CaSnO3–YSc0.5Lu0.5O3 heterointerface, pseudomorphic on PrScO3(001)
functional: an ML model of a dielectric-dependent hybrid+SOC
remark: this method failed a lab check
VBO (CaSnO3 − YSc0.5Lu0.5O3): -1.2 eV

LaScO3–K0.5Ag0.5NbO3 heterointerface, pseudomorphic on SrTiO3(001)
functional: an ML model of a dielectric-dependent hybrid+SOC
remark: this method failed a lab check
VBO (LaScO3 − K0.5Ag0.5NbO3): -0.4 eV

β-Al0.75In0.5Ga0.75O3/β-In0.25Ga1.75O3 on β-Al0.75Ga1.25O3(010)
functional: an ML model of a dielectric-dependent hybrid+SOC
remark: this method failed a lab check
VBO (β-Al0.75In0.5Ga0.75O3 − β-In0.25Ga1.75O3): 0.1 eV

β-AlIn0.5Ga0.5O3–β-Al0.5In0.5GaO3 heterointerface, pseudomorphic on β-Al0.5In0.25Ga1.25O3(010)
functional: an ML model of a dielectric-dependent hybrid+SOC
remark: this method failed a lab check
VBO (β-AlIn0.5Ga0.5O3 − β-Al0.5In0.5GaO3): -0.3 eV

Sr0.5Pb0.5Zr0.75Ti0.25O3/AgTaO3 on BaTiO3(001)
functional: an ML model of a dielectric-dependent hybrid+SOC
remark: this method failed a lab check
VBO (Sr0.5Pb0.5Zr0.75Ti0.25O3 − AgTaO3): 0.4 eV

β-Al0.5In0.25Ga1.25O3–β-AlGaO3 heterointerface, pseudomorphic on β-Al1.25In0.5Ga0.25O3(001)
functional: an ML model of a dielectric-dependent hybrid+SOC
remark: this method failed a lab check
VBO (β-Al0.5In0.25Ga1.25O3 − β-AlGaO3): 0.2 eV

LaAl0.5Sc0.5O3–KTa0.5Nb0.5O3 heterointerface, pseudomorphic on GdScO3(001)
functional: an ML model of a dielectric-dependent hybrid+SOC
remark: this method failed a lab check
VBO (LaAl0.5Sc0.5O3 − KTa0.5Nb0.5O3): 0.0 eV

Ca0.5Pb0.5ZrO3–PbZrO3 heterointerface, pseudomorphic on SrTi0.25Ge0.75O3(001)
functional: an ML model of a dielectric-dependent hybrid+SOC
remark: this method failed a lab check
VBO (Ca0.5Pb0.5ZrO3 − PbZrO3): 0.3 eV